Approximate values: calculated results with some random noise added.

Applied to the B_{Si}–Ga_{Si} center in 4H-SiC, approximate r2SCAN gives the (-/2-) thermodynamic transition level above the valence band edge as about 0.8 eV.
Method: approximate PBE0; property: (0/2-) thermodynamic transition level above the valence band edge; structure: the Ti_{Hf}–H_{i} center in orthorhombic HfO2 (Pca21, #29); value: 4.9 eV.
What does approximate r2SCAN give for the (2-/3-) thermodynamic transition level above the valence band edge of the C_{O}–Y_{Zr} center in monoclinic ZrHfO4 (Pc, #7, an ordered alloy)? 2.93 eV.
The approximate HSE06 prediction for the (-/2-) thermodynamic transition level above the valence band edge of the Ga_{Si}–In_{Si} center in Si is 0.83 eV.
